| formula | space group | method | VB spin splitting [meV] |
|---|---|---|---|
| Cs2MnI4 | I41/a, tetragonal | ML-r2SCAN + spin-orbit coupling | 0.00 |
| Be15FeS16 | I-43m | ML-r2SCAN + spin-orbit coupling | 0.00 |
| KCdPO4 | P21, monoclinic | ML-r2SCAN + spin-orbit coupling | 0.34 |
| Sr6Li6AlH9Cl12 | Cc | ML-r2SCAN + spin-orbit coupling | 0.16 |
| Sr5La3Sc2Ga3O17 | C2, monoclinic | ML-r2SCAN + spin-orbit coupling | 0.03 |
| Bi3Te2P9Se22 | P21/m | ML-r2SCAN + spin-orbit coupling | 0.00 |
| Ra3Al6H8O16 | P6322, hexagonal | ML-r2SCAN + spin-orbit coupling | 0.04 |
| B8H3ClO4Zn | P21/c, monoclinic | ML-r2SCAN + spin-orbit coupling | 0.00 |
| Rb3CdSi3Br5Cl12 | I-4, tetragonal | ML-r2SCAN + spin-orbit coupling | 0.73 |
| CsTl2EuF6 | R-3, rhombohedral | ML-r2SCAN + spin-orbit coupling | 0.00 |
| LiNbS2 | Pna21, orthorhombic | ML-r2SCAN + spin-orbit coupling | 0.14 |
| C9H7ClN2O2 | P-1, triclinic | ML-r2SCAN + spin-orbit coupling | 0.00 |